These calculated values have been blurred a little, so none is exact

Compound	System	Theory	Binding energy of the complex formed via Sc_Ga(0) + v_N(+1) → Sc_Ga–v_N(+1) [eV]
hexagonal GaN	Sc on Ga's site next to a vacancy of N	approximate HSE06	0.08